Q: What does ML-r²SCAN+rVV10 give for Ni(001) bonded to Zr-ended CaZrO₃(010) (orthorhombic perovskite structure) (remark: this method failed a lab check)?
A: The Wad (capped at 2γ_metal) is 1.83 J/m^2.

Q: What does ML-r²SCAN+rVV10 give for Al(111) bonded to MoC(101̄1) (tungsten carbide structure) (remark: this method failed a lab check)?
A: The Wad (capped at 2γ_metal) is 2.06 J/m^2.

Task: estimate the ML-r²SCAN+rVV10 result for Nb(110) on Na2O(111) (antifluorite structure) (remark: this method failed a lab check).
Answer: Wad (capped at 2γ_metal) 0.57 J/m^2

Task: estimate the ML-r²SCAN+rVV10 result for Cu₃Au(111) bonded to Si-ended La₂SiO₅(010) (X1 oxyorthosilicate structure) (remark: this method failed a lab check).
Answer: Wad (capped at 2γ_metal) 0.80 J/m^2

Q: What does ML-r²SCAN+rVV10 give for AgMg(110) bonded to Re-ended ReB₂(0001) (rhenium diboride structure) (remark: this method failed a lab check)?
A: The Wad (capped at 2γ_metal) is 2.17 J/m^2.

Task: estimate the ML-r²SCAN+rVV10 result for NiAl(110) on In2O3(0001) (corundum structure) (remark: this method failed a lab check).
Answer: Wad (capped at 2γ_metal) 1.60 J/m^2

Q: What does ML-r²SCAN+rVV10 give for Ti(0001) bonded to B-ended HfB₂(0001) (aluminium diboride structure) (remark: this method failed a lab check)?
A: The Wad (capped at 2γ_metal) is 4.70 J/m^2.

Task: estimate the ML-r²SCAN+rVV10 result for Sb(0001) bonded to Hf-ended SrHfO₃(101) (orthorhombic perovskite structure) (remark: this method failed a lab check).
Answer: Wad (capped at 2γ_metal) 0.425 J/m^2